Approximate values from a learned model for materials that may not exist (not simulated directly)

Crystal  Space group  System  Theory  Remark  Result
YKP4O12  No. 15  -  ML-r2SCAN shifted to the HSE06 gap  -  static index of refraction (electronic only) 1.593
SNi3  No. 221  -  ML-r²SCAN  -  L* value 78.8
Rh3CuGe4  No. 6  -  ML-r²SCAN  -  elastic tensor component C44 88.3 GPa
K(110) deposited on YAlO3(100)  -  -  ML-r2SCAN+rVV10  -  interfacial separation 2.24 Å
ReTaB  No. 63  -  ML-r²SCAN  -  unscreened intraband plasma energy 4.73 eV
Mg2SnSiN4  Pmn21  at 300 K  ML-r²SCAN  -  off-diagonal contribution to lattice thermal conductivity in percent 0.0
AlScCuO4  No. 74  at 300 K  ML-r²SCAN  -  isochoric heat capacity per unit volume 2.93 MJ/(m³ K)
W2PdMg4Ho  No. 123  -  ML-r²SCAN  -  interband contribution to ε2 at 0.75 eV 41.3
WZn5Ta6  No. 71  -  ML-r²SCAN  -  absorptive part ε2 of the complex permittivity for 633 nm light 26.8
Sc5Y5Te5Se6S4  No. 148  -  ML-r²SCAN  -  polaronic electron mass 1.87 mₑ
Cr3CoIr4  I4/mmm  -  ML-r²SCAN  -  L* value 83.6
MoLaCaTeO6  No. 1  -  ML-r2SCAN+U and HSE06  -  maximum g33 over all directions 71 mV m/N
Fm-3m Co(100) on P63/mmc Zn(0001)  -  -  ML-r2SCAN+rVV10  -  d_min (film–substrate) 2.46 Å
Pnma SnSe(100) on P4/nmm SnO(001)  -  -  ML-r2SCAN+rVV10  -  interface dipole barrier 0.13 eV
W6MoNbNO17  No. 6  -  ML-r²SCAN  -  lowest energy among non-FM spin configurations, referenced to FM -9 meV per magnetic atom
LaZrFe2Au2  I41/amd  -  ML-r²SCAN  -  interband contribution to ε2 at 3 eV 12.7
Nd2Ti3O8I2  Pbcn  -  ML-r2SCAN shifted to the HSE06 gap  -  Δn at 589 nm 0.070
Ca4Al2Ni3Ag2Ge4Rh  No. 25  -  ML-r²SCAN  -  estimated Eg^SOC 0.00 eV
Sr3GeN  No. 221  -  ML-r²SCAN  -  interband contribution to ε2 at 5 eV 5.10
ZnScNb2N5  C2/m  -  ML-r²SCAN  -  electron polaron coupling constant α 0.99
SrLa2BeO5  P21/c  -  ML-r²SCAN  -  ∂Eg/∂p 3 meV/GPa
MoVTi3  No. 174  -  ML-r²SCAN  -  K/G 2.78
LaCo2Si  No. 225  -  ML-r²SCAN  -  interband contribution to ε2 at 0.75 eV 22.3
NaLi2AcP2  P-3m1  -  ML-r2SCAN shifted to the HSE06 gap  -  ideal solar cell efficiency for a 0.5 μm thick absorber with direct absorption only 19.3 %
SmS2  No. 12  N_S center  ML-HSE  further charges may be stable; 4f levels left out  trap depth Ec − Et (1-/0) 0.97 eV
TaMg3N4  No. 139  -  ML-r²SCAN  -  Young's modulus E 311 GPa
Dy3BiO6  R-3  -  ML-r²SCAN  -  polaronic binding energy of a hole 293 meV
Sn3Ga6Al3Nb4  No. 189  -  ML-r²SCAN  -  SOC-corrected cohesive energy 4.05 eV/atom
RbFeNbO4  Pnma  at 300 K  ML-r2SCAN+U  -  heat-capacity-weighted anharmonic linewidth-to-frequency ratio in percent 5.32
CdCaSbI  No. 166  -  ML-r2SCAN+rVV10  -  spin-orbit-corrected formation energy per atom -1.04 eV/atom
Al2Cu3Sr  No. 65  -  ML-r²SCAN  -  volume-normalised absorption cross-section of a small spherical particle in water over 400–700 nm 22.6 μm²/μm³
Cu4Pt2Ca3  No. 12  -  ML-r²SCAN  -  interband contribution to ε2 at 3 eV 9.9